Surrogate-model predictions

compound  symmetry  system  theory  migration barrier [eV]
tetragonal zirconium oxide  P42/nmc  Zr-vacancy-assisted migration of Zr-site Ga, -5 charge state  ML-predicted HSE06  2.64